Estimated by a model fitted to DFT

We ran ML-r2SCAN+rVV10 on the aluminum phosphate (101̄0) (P3₁21)/silver orthosilicate (110) (P4₂/n) interface and found that its ideal work of separation (W_sep) is 1.28 J/m2. We ran ML-r2SCAN+rVV10 on P6/mmm ThIr5(10-10) on I4/mmm Li2CN2(101) (remark: this method failed a lab check: work of separation) and found that its ideal work of separation (W_sep) is 0.91 J/m2. We ran ML-r2SCAN+rVV10 on the protactinium nitride (100) (Fm3̄m)/niobium carbide (100) (Fm3̄m) interface and found that its ideal work of separation (W_sep) is 2.19 J/m2. When the palladium(110) (Fm3̄m)/silica(011̄1) (P3₂21) interface is calculated with ML-r2SCAN+rVV10 (remark: this method failed a lab check: work of separation), the ideal work of separation (W_sep) is 1.35 J/m2. When rhodium(001) on berlinite-type gallium phosphate (011̄2) is calculated with ML-r2SCAN+rVV10 (remark: this method failed a lab check: a work of adhesion's change between two substrates), the separation work is 1.15 J/m2. We ran ML-r2SCAN+rVV10 on aluminum(111) on titanium dioxide (101) (anatase type) (remark: this method failed a lab check: a work of adhesion's change between two substrates) and found that its separation work is 1.01 J/m2. We ran ML-r2SCAN+rVV10 on the titanium nitride (100) (Fm3̄m)/potassium manganese fluoride (100) (Pm3̄m) interface (remark: this method failed a lab check: work of separation) and found that its ideal work of separation (W_sep) is 1.95 J/m2. When the LuRh₂(100) (Fd3̄m)/calcium fluoride (110) (Fm3̄m) interface is calculated with ML-r2SCAN+rVV10 (remark: this method failed a lab check: work of separation), the ideal work of separation (W_sep) is 1.27 J/m2. When Fm-3m Ag(100) on I-42m Cu2ZnGeS4(001) is calculated with ML-r2SCAN+rVV10 (remark: this method failed a lab check: work of separation), the ideal work of separation (W_sep) is 0.91 J/m2. When the HoHg(100) (Pm3̄m)/barium hydride bromide (001) (P4/nmm) interface is calculated with ML-r2SCAN+rVV10 (remark: this method failed a lab check: work of separation), the ideal work of separation (W_sep) is 0.6 J/m2. When niobium(110) on Ta-ended 211 MAX-type Ta₂AlC(0001) is calculated with ML-r2SCAN+rVV10 (remark: this method has passed no lab check, and failed one on pairs that react), the separation work is 5.3 J/m2. When the niobium pentoxide (100) (C2/c)/chromia(011̄2) (R3̄c) interface is calculated with ML-r2SCAN+rVV10, the ideal work of separation (W_sep) is 2.71 J/m2. When the cobalt(100) (Fm3̄m)/hafnium trisulfide (001) (P2₁/m) interface is calculated with ML-r2SCAN+rVV10 (remark: this method failed a lab check: work of separation), the ideal work of separation (W_sep) is 2.26 J/m2. When AgMg(110) on MgB-ended MgB2(10−14) (aluminium diboride structure) is calculated with ML-r2SCAN+rVV10 (remark: this method has passed no lab check, and failed one on pairs that react), the separation work is 1.94 J/m2. We ran ML-r2SCAN+rVV10 on the Pt₂Ge(101̄1) (P6̄2m)/SrPd₅(101̄0) (P6/mmm) interface and found that its ideal work of separation (W_sep) is 3.13 J/m2. We ran ML-r2SCAN+rVV10 on iron(110) on rock salt-type potassium bromide (001) (remark: this method failed a lab check: a work of adhesion's change between two substrates) and found that its separation work is 0.43 J/m2.